According to an ML model of a dielectric-dependent hybrid with spin–orbit coupling, the Bi0.5La0.5ScO3/CaHfO3 interface, coherently strained to (001)-oriented KTaO3 (remark: this method failed a lab check) has a hole barrier from the first layer into the second of 1.27 eV.
At the ML model of a dielectric-dependent hybrid with spin–orbit coupling level, β-Ga2O3/β-Al1.5Ga0.5O3 on β-In0.25Ga1.75O3(010) (remark: this method failed a lab check) shows a hole barrier from the first layer into the second of 0.15 eV.
At the ML model of a dielectric-dependent hybrid with spin–orbit coupling level, the β-In0.5Al1.5O3/β-AlGa0.5In0.5O3 interface, coherently strained to (−201)-oriented β-AlIn0.25Ga0.75O3 (remark: this method failed a lab check) shows a hole barrier from the first layer into the second of -0.29 eV.
According to an ML model of a dielectric-dependent hybrid with spin–orbit coupling, the β-Ga0.75Al1.25O3/β-Ga1.25Al0.75O3 interface, coherently strained to (−201)-oriented β-Al0.5Ga1.5O3 (remark: this method failed a lab check) has a hole barrier from the first layer into the second of -0.16 eV.
At the ML model of a dielectric-dependent hybrid with spin–orbit coupling level, the β-Al1.5In0.25Ga0.25O3/β-Ga0.75Al1.25O3 interface, coherently strained to (001)-oriented β-Al0.25Ga1.75O3 (remark: this method failed a lab check) shows a hole barrier from the first layer into the second of -0.07 eV.
At the ML model of a dielectric-dependent hybrid with spin–orbit coupling level, the BaSnO3/NaSbO3 interface, coherently strained to (001)-oriented Sr0.5Pb0.5TiO3 (remark: this method failed a lab check) shows a hole barrier from the first layer into the second of 0.16 eV.
According to an ML model of a dielectric-dependent hybrid with spin–orbit coupling, the β-Ga1.5In0.5O3/β-Ga1.75In0.25O3 interface, coherently strained to (−201)-oriented β-Al1.25In0.25Ga0.5O3 (remark: this method failed a lab check) has a hole barrier from the first layer into the second of 0.19 eV.
According to an ML model of a dielectric-dependent hybrid with spin–orbit coupling, the β-Ga1.75Al0.25O3/β-Al1.25In0.25Ga0.5O3 interface, coherently strained to (−201)-oriented β-Al0.25Ga1.75O3 (remark: this method failed a lab check) has a hole barrier from the first layer into the second of 0.08 eV.
According to an ML model of a dielectric-dependent hybrid with spin–orbit coupling, the Ca0.5Sr0.5ZrO3/LaY0.5Al0.5O3 interface, coherently strained to (001)-oriented LaScO3 (remark: this method failed a lab check) has a hole barrier from the first layer into the second of -0.53 eV.
According to an ML model of a dielectric-dependent hybrid with spin–orbit coupling, the BaTiO3/Bi0.5La0.5LuO3 interface, coherently strained to (001)-oriented La0.5Y0.5Al0.25Lu0.75O3 (remark: this method failed a lab check) has a hole barrier from the first layer into the second of -0.72 eV.
At the ML model of a dielectric-dependent hybrid with spin–orbit coupling level, the Sr0.5Ba0.5TiO3/PbZrO3 interface, coherently strained to (001)-oriented SrSnO3 (remark: this method failed a lab check) shows a hole barrier from the first layer into the second of -0.52 eV.
At the ML model of a dielectric-dependent hybrid with spin–orbit coupling level, the Sr0.5Pb0.5Zr0.5Hf0.5O3/CaSn0.25Zr0.75O3 interface, coherently strained to (001)-oriented SrTiO3 (remark: this method failed a lab check) shows a hole barrier from the first layer into the second of 1.39 eV.
According to an ML model of a dielectric-dependent hybrid with spin–orbit coupling, the SrGeO3/BiSc0.75Al0.25O3 interface, coherently strained to (001)-oriented Na0.5Ag0.5Ta0.5Nb0.5O3 (remark: this method failed a lab check) has a hole barrier from the first layer into the second of -0.94 eV.
At the ML model of a dielectric-dependent hybrid with spin–orbit coupling level, the β-AlGa0.5In0.5O3/β-Ga1.25Al0.75O3 interface, coherently strained to (−201)-oriented β-In0.25Ga1.75O3 (remark: this method failed a lab check) shows a hole barrier from the first layer into the second of 0.21 eV.
According to an ML model of a dielectric-dependent hybrid with spin–orbit coupling, the β-AlGaO3/β-Al0.75In0.5Ga0.75O3 interface, coherently strained to (001)-oriented β-Al0.5Ga1.5O3 (remark: this method failed a lab check) has a hole barrier from the first layer into the second of -0.31 eV.
At the ML model of a dielectric-dependent hybrid with spin–orbit coupling level, the AgTaO3/YScO3 interface, coherently strained to (001)-oriented SrTiO3 (remark: this method failed a lab check) shows a hole barrier from the first layer into the second of 0.73 eV.
According to an ML model of a dielectric-dependent hybrid with spin–orbit coupling, the LaLu0.75Al0.25O3/BiScO3 interface, coherently strained to (001)-oriented LaGaO3 (remark: this method failed a lab check) has a hole barrier from the first layer into the second of -0.42 eV.
According to an ML model of a dielectric-dependent hybrid with spin–orbit coupling, the BaTiO3/Pb0.5Sr0.5HfO3 interface, coherently strained to (001)-oriented PbHfO3 (remark: this method failed a lab check) has a hole barrier from the first layer into the second of -0.39 eV.
According to an ML model of a dielectric-dependent hybrid with spin–orbit coupling, the KNbO3/Pb0.5Ba0.5SnO3 interface, coherently strained to (001)-oriented Sr0.5Pb0.5Zr0.25Ti0.75O3 (remark: this method failed a lab check) has a hole barrier from the first layer into the second of -0.10 eV.
At the ML model of a dielectric-dependent hybrid with spin–orbit coupling level, the β-Ga2O3/β-Ga0.5Al1.5O3 interface, coherently strained to (001)-oriented β-Al0.75Ga1.25O3 (remark: this method failed a lab check) shows a hole barrier from the first layer into the second of 0.29 eV.
According to an ML model of a dielectric-dependent hybrid with spin–orbit coupling, the CaHfO3/La0.5Y0.5Al0.25Lu0.75O3 interface, coherently strained to (001)-oriented LaScO3 (remark: this method failed a lab check) has a hole barrier from the first layer into the second of -0.91 eV.
According to an ML model of a dielectric-dependent hybrid with spin–orbit coupling, the β-AlGaO3/β-Al0.75In0.5Ga0.75O3 interface, coherently strained to (010)-oriented β-Al0.25Ga1.75O3 (remark: this method failed a lab check) has a hole barrier from the first layer into the second of -0.07 eV.
According to an ML model of a dielectric-dependent hybrid with spin–orbit coupling, the β-Al1.25In0.5Ga0.25O3/β-Ga1.5Al0.5O3 interface, coherently strained to (010)-oriented β-Al0.25Ga1.75O3 (remark: this method failed a lab check) has a hole barrier from the first layer into the second of -0.20 eV.
According to an ML model of a dielectric-dependent hybrid with spin–orbit coupling, the AgTaO3/Ca0.5Sr0.5HfO3 interface, coherently strained to (001)-oriented PrScO3 (remark: this method failed a lab check) has a hole barrier from the first layer into the second of 1.08 eV.